# Machine-learning estimates for possibly hypothetical materials (not calculations)

Formula  Symmetry  Theory  Result
CoLa₂S₅Ti  Cmc2₁, No. 36  ML-r2SCAN+rVV10  formation energy -1.90 eV per atom
In₄MgS₇  F-43m, No. 216  ML-r²SCAN  electronic permittivity by r2SCAN 6.05
Fe (110)/CuAlO₂ (01−12) interface  -  ML-r2SCAN+rVV10 with HSE06 band edges  electron barrier 1.74 eV
antiperovskite K₃OI (110) grown on β-YSF (10-10), coincidence cell 2  -  ML-r2SCAN+rVV10 with HSE06 band edges  valence offset (film less substrate) 3.00 eV